Surrogate-model predictions for known or invented materials

Within ML-DFT-r2SCAN, amorphous S83La13Zr4 oxide (remark: a learned potential made the glass) is found to have a low-frequency dielectric constant of 7.3.

rhombohedral La5O2NTe4 in R3, rhombohedral (calculated at 300 K) was studied in ML-DFT-r2SCAN, where its κL (isotopically pure) equals 1.4 W/(m·K).

Al8Fe5O20 in Pm-3m was studied in ML-r²SCAN+U, where its average electron effective mass equals 10 m₀.

Within ML-r²SCAN+rVV10, Fm-3m MgO(100) on Pmn21 Cu2MgSiSe4(010) (remark: this method failed a lab check) is found to have a work of separation per unit area of 0.4 J m-2.

Within ML-r²SCAN with HSE06 band edges, N on the S site (N_S) in monoclinic IrSiS in P21/c, monoclinic (remark: further charges may be stable) is found to have a transition level ε(0/-1) measured from the VBM of 0.3 eV.

A (01-15)-oriented surface of rhombohedral BeZrO3 in R-3, rhombohedral was studied in ML-DFT-r2SCAN, where its surface energy γ equals 0.9 J m-2.

monoclinic C11H13N5 in C2/c, monoclinic was studied in ML-r²SCAN+rVV10, where its predicted energy gap equals 3.3 eV.

Within ML-r²SCAN+rVV10, C10H8N4S in P3221 is found to have a predicted energy gap of 3.0 eV.

YVO4(110) with a Ta(110) overlayer was studied in ML-r²SCAN+rVV10 with HSE06 band edges, where its n-type Schottky barrier equals 0.4 eV.

Within ML-DFT-HSE06, Cs4SrCl6 in R-3c is found to have a predicted energy gap of 6.4 eV.

OSi2 in Fd-3m was studied in ML-r²SCAN+rVV10, where its shear modulus μ equals 52 GPa.

the Tl(0001)/MgPSe3(0001) contact was studied in ML-r²SCAN+rVV10 with HSE06 band edges (remark: this method failed a lab check), where its n-type Schottky barrier equals 0.5 eV.

Within ML-DFT-HSE06, amorphous Y-Al-Si-O-N (cation ratio Y:Al:Si = 59:25:16, N/(N+O) = 0.2) (remark: a learned potential made the glass) is found to have a predicted E_gap (incl. tail states) of 4.2 eV.

Within ML-DFT-r2SCAN, YAs on CdSe(0001) is found to have an energy per unit interface area of -0.6 J m-2.

Within ML-DFT-r2SCAN, KHTeO3 in P4322 is found to have a hole effective mass mp* of 2.8 m₀.

Within ML-DFT-r2SCAN, tetragonal Ru2PrGe2 in I4/mmm, tetragonal is found to have a shear modulus μ of 71 GPa.

Within ML-r²SCAN+rVV10, P63/mmc C(0001) on P-4m2 InGaAs2(112) [zincblende (110)] (remark: this method failed a lab check) is found to have a work of separation per unit area of 0.2 J m-2.

Within ML-DFT-r2SCAN, rhombohedral KPO3 in R-3, rhombohedral is found to have a direction-averaged phonon thermal conductivity of the isotopically pure crystal at 300 K from the Boltzmann transport equation with r2SCAN of 3 W/(m·K).

Within ML-DFT-r2SCAN, a (2 1 0)-oriented surface of orthorhombic Ga6Mg3Sm6As4O31 in Pbcn, orthorhombic is found to have a surface energy γ of 1.4 J m-2.

LiHClBr in Cm was studied in ML-r²SCAN+rVV10, where its hole effective mass mp* equals 2.0 m₀.

amorphous Fe–Al–B (78 at.% Fe, 3 at.% Al and 19 at.% B) was studied in ML-DFT-r2SCAN (remark: a learned potential made the glass), where its mass density ρm equals 7.2 g/cm^3.

Within ML-DFT-r2SCAN, TlBaLaSi3O9 in P-1 is found to have a high-frequency dielectric constant ε∞ of 3.2.

Fe on the Be site (Fe_Be) in orthorhombic ZnBeO2 in Pmc21, orthorhombic was studied in ML-DFT-HSE06 (remark: further charges may be stable), where its transition level ε(+1/0) measured from the VBM equals 2.7 eV.

BL TiNbSe4 was studied in ML-r²SCAN+rVV10 (remark: this method failed a lab check), where its separation energy per unit area equals 0.36 J m-2.

Within ML-DFT-r2SCAN, amorphous Al0.31Zr0.3Mg0.24La0.15Ox (remark: a learned potential made the glass) is found to have a low-frequency dielectric constant of 17.

Within ML-DFT-r2SCAN, AgZnInSe3 in C2221 is found to have a r2SCAN high-frequency relative permittivity of 7.6.

the LaAl0.5Sc0.5O3/LaGaO3 heterojunction (substrate: LSAT(001)) was studied in an ML model of a dielectric-dependent hybrid + spin-orbit coupling (remark: this method failed a lab check), where its conduction band step from the first layer to the second layer equals -0.7 eV.

Within ML-DFT-r2SCAN, Ta3Cu on an amorphous ZrO2 substrate, interfacial oxygen 7 nm⁻² (remark: a learned potential made the glass) is found to have an unrelaxed interfacial separation energy per unit area of 3.0 J m-2.

trigonal Al2Mo3Ge4 in P3m1, trigonal was studied in ML-DFT-r2SCAN, where its predicted energy gap equals 0.0 eV.

Hf2Cu/CdZnTe2(001) was studied in ML-DFT-r2SCAN, where its energy per unit interface area equals 0.3 J m-2.

YPt2 in Imma was studied in ML-DFT-r2SCAN, where its ħω_p equals 3.7 eV.

Within ML-DFT-r2SCAN, tetragonal RuTa2B2 in P4/mbm, tetragonal is found to have a ħω_p of 3.9 eV.